Properties predicted by machine learning for real and hypothetical materials (not simulated directly)

[ML-r²SCAN, quasi-harmonic to first order] V₃₂Ni₄Se₁₄S (P6₄22, #181): r²SCAN orientation-averaged coefficient of linear thermal expansion at 300 K = 10.3 10⁻⁶/K
[ML-r²SCAN, quasi-harmonic to first order] Sr₂ScMn₃O₇ (Pmmm, #47): r²SCAN orientation-averaged coefficient of linear thermal expansion at 300 K = 12.5 10⁻⁶/K
[ML-r²SCAN] Al₃InNi₂O₈ (Pnma, #62): direction-averaged coefficient of linear thermal expansion (CLTE) at 300 K = 6.0 10⁻⁶/K
[ML-r²SCAN, quasi-harmonic to first order] HfZrRhCu (F4̄3m, #216): r²SCAN orientation-averaged coefficient of linear thermal expansion at 300 K = 9.4 10⁻⁶/K
[ML-r²SCAN+U] CoGeO₂ (R3̄m, #166): direction-averaged coefficient of linear thermal expansion (CLTE) at 300 K = 10.3 10⁻⁶/K
[ML-r²SCAN] hexagonal Fe₂Ge: direction-averaged coefficient of linear thermal expansion (CLTE) at 300 K = 16.7 10⁻⁶/K
[ML-r²SCAN] ordered In₀.₁₂₅Ga₀.₈₇₅As (F4̄3m, #216): direction-averaged coefficient of linear thermal expansion (CLTE) at 300 K = 6.6 10⁻⁶/K
[ML-r²SCAN] CaRhAs (P2₁3, #198): direction-averaged coefficient of linear thermal expansion (CLTE) at 300 K = 9.3 10⁻⁶/K
[ML-r²SCAN, quasi-harmonic to first order] C11H6AgNO4 (P-1): r²SCAN orientation-averaged coefficient of linear thermal expansion at 300 K = 16.7 10⁻⁶/K
[ML-r²SCAN] Cu₂InGaSe₄ (I4̄, #82): direction-averaged coefficient of linear thermal expansion (CLTE) at 300 K = 9.4 10⁻⁶/K
[ML-r²SCAN, quasi-harmonic to first order] NdScSe₃ (Pnma, #62): r²SCAN orientation-averaged coefficient of linear thermal expansion at 300 K = 11.7 10⁻⁶/K
[ML-r²SCAN, quasi-harmonic to first order] HfNb₃Al₂C₂ (P3m1, #156): r²SCAN orientation-averaged coefficient of linear thermal expansion at 300 K = 6.4 10⁻⁶/K
[ML-r²SCAN] LuTa6Zn4Co18Si7 (Ima2): direction-averaged coefficient of linear thermal expansion (CLTE) at 300 K = 8.0 10⁻⁶/K
[ML-r²SCAN, quasi-harmonic to first order] K₂₄InGa₃P₁₂ (Cmc2₁, #36): r²SCAN orientation-averaged coefficient of linear thermal expansion at 300 K = 25.4 10⁻⁶/K
[ML-r²SCAN] K2LiBP2O8 (P21/c): direction-averaged coefficient of linear thermal expansion (CLTE) at 300 K = 17.5 10⁻⁶/K
[ML-r²SCAN, quasi-harmonic to first order] Nd2Zn6Ge3 (P-62m): r²SCAN orientation-averaged coefficient of linear thermal expansion at 300 K = 16.2 10⁻⁶/K